C13H14N3O4Te in C2 by ML-r2SCAN+rVV10 -> hole eff. mass 8.9 m₀
YTm2ScS6 in No. 201 by ML-r2SCAN+rVV10, quasi-harmonic to first order -> average linear CTE at 300 K (r2SCAN) 6.7 ppm/°C
BMoO4 (021) in No. 65, from the bulk band edges by ML-HSE06 hybrid DFT -> ionization energy 7.34 eV
Y2CuGe2O8 in No. 8 by ML-r2SCAN meta-GGA -> rigidity modulus 40.9 GPa
CuZnGaS3 in No. 21 by ML-r2SCAN meta-GGA -> hole eff. mass 1.04 m₀
NaSbO3/LaGa0.25Sc0.75O3 on NaNbO3(001) by an ML model of a dielectric-dependent hybrid+SOC (remark: this method failed a lab check) -> conduction-band edge of the second layer above that of the first layer 3.68 eV
Rb4Sr3Sb2Ir4Se13 in P21 by ML-r2SCAN+rVV10 -> rigidity modulus 17.8 GPa
Cu2Al2Te3Se in C2, O on Al's site, in the growth that favours it most by ML-r2SCAN+rVV10 with HSE06 band edges (remark: further charges may be stable) -> defect formation energy at mid-gap 3.20 eV
CdZnTe2 in No. 115, Zn-site Al (Al_Zn) by ML-r2SCAN+rVV10 with HSE06 band edges (remark: further charges may be stable) -> ε(+/0) − E_v 1.80 eV
HgCu2As2 (100) in No. 137 by ML-r2SCAN+rVV10 -> surface energy per unit area 0.61 J/m^2
La(001)/LiNbO3(11−20) by ML-r2SCAN+rVV10 with HSE06 band edges -> electron Schottky barrier 0.54 eV
TiRe2W2C3 (110) in No. 105 by ML-r2SCAN meta-GGA -> surface energy per unit area 2.48 J/m^2
La6Lu3Bi3B6O32 in No. 2 by ML-r2SCAN meta-GGA -> static dielectric constant 15.8
Sr2Al14AgAu4 in No. 71 by ML-r2SCAN meta-GGA -> plasma frequency 4.23 eV
Cs2AgSbF6 (111) in No. 225 by ML-r2SCAN meta-GGA -> ionization energy 4.66 eV
film of cubic NaCl(110) on orthorhombic Pb2OClF(001), coincidence cell 2 by ML-r2SCAN+rVV10 with HSE06 band edges -> valence-band edge of the film above that of the substrate -0.92 eV